Machine-learning estimates, not calculations

* P6_3/mmc Mg(0001) grown on I4/mmm Mn3Ga(001): ML-predicted r2SCAN+rVV10 work per unit area to separate the interface into two free surfaces 2.21 J/m^2
* Pmmn TaNi3(001) grown on P4/mbm YB4(110): ML-predicted r2SCAN+rVV10 work per unit area to separate the interface into two free surfaces 4.03 J/m^2
* P63/mmc NiSb(10-10) on I-4 Ti3Ge(101): ML-predicted r2SCAN+rVV10 work per unit area to separate the interface into two free surfaces 2.64 J/m^2
* Fm-3m YSe(100) grown on Pnma ZrGe(001): ML-predicted r2SCAN+rVV10 work per unit area to separate the interface into two free surfaces 1.57 J/m^2
* Fm-3m Rb2O(110) grown on R-3m SrNiF6(10-10): ML-predicted r2SCAN+rVV10 work per unit area to separate the interface into two free surfaces 1.81 J/m^2
* K(110) bonded to PtSi(011) (MnP structure): ML-predicted r2SCAN+rVV10 (remark: this method has passed no lab check, and failed one on pairs that react) reversible work per unit area to separate the interface into two free surfaces 1.44 J/m^2
* Mo(110) on WO2(111) (tugarinovite structure): ML-predicted r2SCAN+rVV10 (remark: this method has passed no lab check, and failed one on pairs that react) reversible work per unit area to separate the interface into two free surfaces 2.61 J/m^2
* Cmcm TiSi2(021) grown on P6_3/mmc SrAgP(0001): ML-predicted r2SCAN+rVV10 (remark: this method failed a lab check: work of separation) work per unit area to separate the interface into two free surfaces 1.69 J/m^2
* V(110) bonded to Ca-ended CaSnO3(010) (orthorhombic perovskite structure): ML-predicted r2SCAN+rVV10 (remark: this method failed a lab check: a work of adhesion's change between two substrates) reversible work per unit area to separate the interface into two free surfaces 1.82 J/m^2
* P-42_1c Pd4S(001) grown on Fm-3m Th(100): ML-predicted r2SCAN+rVV10 work per unit area to separate the interface into two free surfaces 4.65 J/m^2
* Ni(111) bonded to YTaO4(010) (M′-fergusonite structure): ML-predicted r2SCAN+rVV10 (remark: this method failed a lab check: a work of adhesion's change between two substrates) reversible work per unit area to separate the interface into two free surfaces 1.04 J/m^2
* Ag(001) bonded to N-ended Ti3AlN(001) (antiperovskite structure): ML-predicted r2SCAN+rVV10 (remark: this method has passed no lab check, and failed one on pairs that react) reversible work per unit area to separate the interface into two free surfaces 1.89 J/m^2